| Compound | Method | Remark | Electron Schottky barrier [eV] |
|---|---|---|---|
| hexagonal Zr3Al3C5(0001) contact to orthorhombic GeAsSe(001) | ML-r2SCAN+rVV10 with HSE06 band edges | this method failed a lab check | 1.2 |